## tetragonal lanthanum rhodium zinc boride LaRh2Zn2B (P4/mmm)
ML-r2SCAN results
bulk modulus B: 138 GPa

## two-layer Co2N
ML-r2SCAN+rVV10 results
remark: this method failed a lab check
work of separation W_sep: 0.433 J m-2

## orthorhombic praseodymium technetium oxide Pr3TcO7 (Cmcm)
ML-r2SCAN results
effective hole mass: 5.0 m_e

## tetragonal indium gallium bismuth telluride InGa3Bi12Te24 (I4)
ML-r2SCAN+rVV10 results
electron band mass: 0.271 m_e

## rhombohedral scandium oxybromide (R-3m), neutral missing Br atom, at the Br-rich extreme
ML-r2SCAN results
defect formation energy: 4.11 eV

## YTh3C2As2 (C2)
ML-r2SCAN results
shear modulus of elasticity: 64 GPa

## Lu on diamond(001)
ML-r2SCAN results
specific interfacial energy: 1.78 J m-2

## tetragonal cadmium zinc oxide CdZn4O5 (I-4m2), Al on the Zn site, growth conditions giving the lowest defect formation energy
ML-r2SCAN with HSE06 band edges results
remark: further charges may be stable
formation energy with the Fermi level at midgap: -1.01 eV

## monoclinic HfTiCo2Bi2 intermetallic (Pm)
ML-r2SCANh results
remark: without LO-TO splitting
top zone-centre optical mode: 257 cm-1

## tetragonal Mn2IrAl intermetallic (P4mm), pair of Al_Ir and Ir_Al antisite defects, charge: 0
ML-r2SCAN results
antisite pair formation energy (nearby sites): 0.95 eV

## rhombohedral Ba2YGaSb6As (R3)
ML-r2SCAN results
predicted bandgap energy: 0.00 eV

## Zr0.8Mg0.2O1.54N0.17/Ge insulator-semiconductor interface
ML-r2SCAN with hybrid band edges results
remark: a learned potential made the glass; this method failed a lab check
conduction band offset ΔE_c (positive if lower in the semiconductor): 2.02 eV

## monoclinic C8H24Br3N4O4Si (C2)
ML-r2SCAN+rVV10 results
predicted bandgap energy: 3.80 eV

## cubic O3Ge(100) (Pm-3n)
ML-RPBE results
energy of adsorption of OH (GGA-RPBE): 1.56 eV

## a-GaGeS (atomic ratio Ga:Ge:S = 10:10:80)
ML-r2SCAN+D3 results
remark: a learned potential made the glass
predicted E_g excluding tail states: 1.93 eV

## Cu2ZnBr4 (I-42m), (101) surface
ML-r2SCAN results
ionization energy: 5.53 eV